Machine-learning estimates, not calculations

Ga migration by the interstitial mechanism in MgO in Fm-3m (rock-salt, charge -1) was studied in ML-HSE06, where its migration barrier equals 0.75 eV.
Within ML-HSE06, interstitial Ni diffusion in 4H-CSi in No. 186 (q=+2) is found to have a migration barrier of 2.23 eV.
Within surrogate r2SCAN, interstitial Sn diffusion in tetragonal O<sub>2</sub>Zr in No. 137 (q=+4) is found to have a migration barrier of 2.63 eV.
Within estimated r2SCAN, interstitial Hf diffusion in α-quartz O<sub>2</sub>Si in No. 154 (q=0) is found to have a migration barrier of 1.37 eV.